Rough figures, taken from calculations and perturbed at random.

When migration of the fluorine interstitial in orthorhombic nickel monosilicide is treated with approximate r2SCAN meta-GGA, the upper bound on the migration barrier (in all three dimensions) is about 0.72 eV.
The entry for migration of the copper interstitial in orthorhombic disilicon dinitride oxide (q = 0, unpaired electrons: 1) records the approximate r2SCAN meta-GGA upper bound on the migration barrier (within the (1 0 0) plane) as about 3.29 eV.
Going by approximate r2SCAN meta-GGA, the upper bound on the migration barrier (in all three dimensions) for migration of the tungsten interstitial in rhombohedral yttrium oxyfluoride (q = +6) (remark: r2SCAN's barrier changed by -1.82 eV from the smaller supercell to the larger, so it may not be converged in the cell's size; In r2SCAN another form that isn't compact lies up to 0.2 eV below the one that the barrier counts from; In r2SCAN the search met a form with two or more host atoms on other elements' sites, 4.0 eV under the path's top; The r2SCAN search in 96 sites also met a path whose top is at only about 1.3 eV; The lowest form's or the saddle's largest moves, in the smaller cell and then in HSE06, add up to over 0.8 Å, so HSE06's value is less sure) should be about 4.1 eV.
In the case of migration of the tungsten interstitial in zircon-type hafnium silicate (q = +2, unpaired electrons: 2), the upper bound on the migration barrier (in all three dimensions) from approximate r2SCAN meta-GGA is 2.70 eV.
